Rough figures, taken from calculations and perturbed at random.

The approximate r2SCAN+rVV10 with HSE06 band edges functional places the conduction band offset (Bi2Se3 relative to phosphorene) for a Bi2Se3/phosphorene heterobilayer (remark: unreliable, as it has next to no gap) at -1.30 eV.
Result for Bi2Te2S on WSe2, approximate r2SCAN+rVV10 with HSE06 band edges level, conduction band offset (Bi2Te2S relative to WSe2): -1.45 eV.
We consider the Bi-on-As substitutional defect at the interface of AlAs on (001)-oriented GaAs (1.56×10¹⁴ per cm²), for which the approximate r2SCAN site energy for As-site substitution in the third atomic plane of GaAs (referenced to the main interfacial site) is 0.02 eV.
In the approximate HSE06 description of migration of the Ge interstitial in ordered crystalline ZnGaInO4 (charge state +2), the migration barrier E_m in the [0 1 0] direction is 1.43 eV.
For a system consisting of an atom of boron inserted among 3 Ti, 2 Ge and 4 Si neighbours in a void of the amorphous Ti0.50(Si,Ge)0.50 contact film on Si0.5Ge0.5 (sample no. 16, site no. 2), the approximate r2SCAN (VASP, relaxed) energy change on segregation from the bulk is 0.11 eV.
The table lists the approximate r2SCAN interface segregation energy E_seg with respect to bulk Si for Zn_Si at the GaP/Si(001) heterointerface (1.69×10¹⁴ per cm²) as about -0.9 eV.
The approximate HSE06 functional places the partitioning energy (bulk Ge minus bulk Si) for F as an interstitial at the interface of Ge on Si(110) (1.59×10¹⁴ per cm²) at 0.17 eV.
For the migration barrier for 3D percolation of Ta migration by the interstitial mechanism in SrTiO3 (I4/mcm, tetragonal, charge +5), approximate r2SCAN yields about 3.4 eV.
We report the approximate HSE06 metastable (3+/2+) thermodynamic transition level below the conduction band edge for a Ga_Cd-Va_Te pair in zinc blende CdTe as about 0.59 eV.
For Ca migration by the interstitial mechanism in Al2O3 (R-3c, corundum, charge +2), the migration barrier for 3D percolation expected from approximate HSE06 is 3.2 eV.
Property: segregation energy E_seg from the Si0.75Ge0.25 interior; system: interstitial lithium at the interface of silicon grown on (001)-oriented Si0.75Ge0.25 (1.66×10¹⁴ per cm²) (remark: the alloy is an ordered stand-in); approximate HSE06 value: 0.06 eV.
